These calculated values have been blurred a little, so none is exact.

The approximate r2SCAN with HSE06 band edges number for the electron Schottky barrier of the interface between Ta₂Si and Si(001), with segregated P (remark: this method failed its lab check) is about 0.0 eV.
For monolayer TiS3 on Hf(0001) (remark: the sheet didn't stay whole; this method failed a lab check: a barrier's change between two contacts, against spectra), we find the approximate r2SCAN+rVV10 with HSE06 band edges electron Schottky barrier to be about 0.00 eV.
The approximate r2SCAN+rVV10 with HSE06 band edges number for the electron Schottky barrier of a film of FeCo(110) on WSe₂(0001) (remark: this method failed a lab check: a barrier's change between two metals on one substrate) is about 0.62 eV.
Approximate r2SCAN with HSE06 band edges | the interface between TiSe and 4H-SiC(0001) (remark: this method failed its lab check) | electron Schottky barrier | about 0.37 eV
We report the approximate r2SCAN with HSE06 band edges electron Schottky barrier for PtGa2 on Si(001) (remark: this method failed its lab check) as 0.34 eV.
Note on the interface between VB and Si(110) (remark: this method failed its lab check): electron Schottky barrier with approximate r2SCAN with HSE06 band edges is 0.02 eV.
Property: electron Schottky barrier; system: Cmc21 MoP2(010) on P43212 ZnP2(001) (remark: this method failed a lab check: a barrier's change between two metals on one substrate); approximate r2SCAN+rVV10 with HSE06 band edges value: 1.16 eV.
Method: approximate r2SCAN with HSE06 band edges; property: electron Schottky barrier; structure: Pd3Sn on AlP(001) (remark: this method failed its lab check); value: 0.97 eV.
Checked the approximate r2SCAN+rVV10 with HSE06 band edges electron Schottky barrier for W(110) in contact with Y₂O₃(110) and got about 1.82 eV.
Within approximate r2SCAN with HSE06 band edges, the electron Schottky barrier for the interface between Er and 4H-SiC(000-1) (remark: this method failed its lab check; 4f levels left out) comes to 2.24 eV.
